# Machine-learning estimates for materials that may not exist (not calculations)

ML-r²SCAN run on Ag3Ru2RhSn3 (space group P-62m) finished: formation energy from the elements = 0.02 eV/atom
ML-r²SCAN run on Rb2Pt2Ge (rubidium platinum germanide) (space group Immm), (001) surface finished: work function = 1.39 eV
ML-r²SCAN run on gallium silicon oxide glass (Ga0.9Si0.1O1.55) (remark: a learned potential made the glass) finished: static dielectric constant = 10.3
ML-BEEF-vdW, on RPBE's structures run on ZrFe4As2 (zirconium iron arsenide) (space group P42/mnm), (221) surface finished: ΔE_ads of N* (DFT, BEEF-vdW) = -1.05 eV
ML-r²SCAN run on Zn2Zr2Mg3Ba3Te6O24 (space group Pa-3) finished: hole effective mass = 6.0 m0
ML-r²SCAN run on PtBe13YPrCa (space group Pnma) (remark: 4f levels left out) finished: estimated band gap = 0.00 eV
ML-r²SCAN run on Mg2Ag3SbO6 (space group R-3c), (01-12) surface finished: E_surf = 0.93 J m-2
ML-r²SCAN with HSE06 band edges run on Al2SnO5 (space group C2/c), Sn on Al's site, in the growth that favours it most (remark: further charges may be stable) finished: formation energy (EF = Eg/2) = -0.07 eV
ML-r²SCAN run on Sr2Zn5Si (strontium zinc silicide) (space group Cmcm), (332) surface finished: E_surf = 0.85 J m-2
an ML model of the study of adsorption in HSE06 (starting from r²SCAN's structures) run on ordered Ti0.25Zr0.75B (space group Pmm2), (001) surface finished: energy of adsorption of OH from the Heyd–Scuseria–Ernzerhof (HSE06) functional = -2.06 eV
ML-HSE run on Cd2Sc2Se5 (space group R3m), (11-20) surface, from the bulk band edges finished: ionization energy = 5.73 eV
ML-r²SCAN+rVV10 run on bilayer VPdTe5 (remark: this method failed a lab check) finished: separation energy per unit area = 0.394 J m-2
ML-r²SCAN run on TlCoIrO4 (space group Pmmn) finished: bulk modulus = 56 GPa
ML-r²SCAN run on Hf5CuBi3 (space group P63/mcm), (10-10) surface finished: E_surf = 1.00 J m-2
ML-r²SCAN run on Be6B2O7 (space group P-1), (10-2) surface finished: ionization energy = 4.50 eV
ML-r²SCAN with HSE06's shift run on AlHfON glass (25 at.% Al, 17.4 at.% Hf, 28.2 at.% O and 29.4 at.% N) (remark: a learned potential made the glass; this method failed a lab check) finished: estimated Tauc bandgap Eg = 3.76 eV